Estimates only: a machine-learned model predicted what each named method would give, and no value below is a calculation or measurement. Some random noise has been added.

System: Mo(110) on TaN-ended Ta2N(11-21) (ε-Fe2N structure) with N at an areal density of 7.8 nm^-2 where the two meet (remark: not checked against measurements); functional: ML-estimated r2SCAN; relaxed work of separation (cost per unit area of detaching the film, with the impurity on the more favourable face): 3.5 J/m².
[ML-estimated HSE06] The interstitial trapping energy (energy before capture minus energy after, neutral charge states throughout) for Ge containing an interstitial Ti atom attached to the dopant-decorated vacancy InV is 2.4 eV.
Question: For the Nb interstitial placed at the HfSi2 (C49)-on-SiGe(001) interface (remark: an idealized interface), what is the interface segregation energy in ML-estimated r2SCAN? Answer: -3.1 eV.
The predicted segregation energy per atom (most stable interface position minus a position inside the semiconductor) for an interface between Pt3Pb (relaxed from COD 1523554) and Si(001) containing one C atom in an interstitial position (remark: an idealized interface), using ML-estimated r2SCAN, is -1.8 eV.
System: the Sb(0001)/fluorite-type CoSi2(111) interface after the addition of O at 10.0 atoms per nm² (remark: not checked against measurements); functional: ML-estimated r2SCAN; relaxed work of separation (cost per unit area of detaching the film, with the impurity on the more favourable face): 0.1 J/m2.
The minimum segregation energy (interface minus semiconductor interior, at the most favourable site) obtained with ML-estimated r2SCAN for the Pd interstitial at the buried interface of YSi-covered Ge(001) (remark: an idealized interface) is about -1.34 eV.
Density functional theory with ML-estimated HSE06 puts the pair stabilization energy (energy saved by combining two neutral defects into a neutral complex) for zinc-blende GaP containing As on the P sublattice and the Ge_Ga substitutional defect as nearest neighbours at 0.67 eV.
When the Zn(0001)-on-V-ended A15-type V3Si(111) interface carrying S at 0.57 monolayer coverage (remark: not checked against measurements) is treated with ML-estimated r2SCAN, the work of separation after relaxation is about 0.4 J/m2.
When one Na atom in an interstitial position as a nearest neighbour of the W_i defect in wurtzite BeO is treated with ML-estimated HSE06, the neutral-state binding energy is about 1.03 eV.
In ML-estimated HSE06, the complex binding energy (sum of the two neutral formation energies minus that of the neutral pair) associated with interstitial N as a nearest neighbour of W at a site normally held by Si in SiGe, ordered as zinc blende (the real alloy is random) is about 2.3 eV.
